Estimates for ideal, clean interfaces

ML-predicted r2SCAN+rVV10 predicts that P63/mmc Ru2B3(10-10) on Fm-3m ThSe(100) has a work of separation W$_{sep}$ of 2.79 J/m².
ML-predicted r2SCAN+rVV10 predicts that AgIn$_5$Se$_8$(001) on top of Ba$_2$SnO$_4$(001) has a work of separation W$_{sep}$ of 0.49 J/m².
ML-predicted r2SCAN+rVV10 predicts that CaHI(001) on top of InGaN$_2$(100) [wurtzite (11-20)] has a work of separation W$_{sep}$ of 0.43 J/m².
ML-predicted r2SCAN+rVV10 predicts that the B-terminated ScB$_2$(11−21) (aluminium diboride structure)–Mo(110) interface (remark: this method has passed no lab check, and failed one on pairs that react) has a work of separation W$_{sep}$ of 4.9 J/m².
ML-predicted r2SCAN+rVV10 gives LaCuOS(102) on top of Ge$_2$ON$_2$(110) a work of separation W$_{sep}$ of 1.41 J/m².
ML-predicted r2SCAN+rVV10 gives Cr$_5$B$_3$(001) on top of TmOI(001) (remark: this method failed a lab check: work of separation) a work of separation W$_{sep}$ of 1.23 J/m².
ML-predicted r2SCAN+rVV10 predicts that HfSe$_3$(10-1) on top of CsICl$_2$(10-11) has a work of separation W$_{sep}$ of 0.28 J/m².
ML-predicted r2SCAN+rVV10 predicts that LaCu$_2$(10-11) on top of Ir$_2$Si(100) has a work of separation W$_{sep}$ of 3.48 J/m².